Machine-learning estimates, not calculations

Calculations on the F_N-Li_i pair in wurtzite GaN (P63mc) with surrogate HSE06 yield a binding energy of the neutral pair of 0.44 eV.
Calculations on diffusing Si interstitials carrying total charge +2 in C (diamond-cubic) with estimated HSE06 yield a migration barrier of 2.74 eV.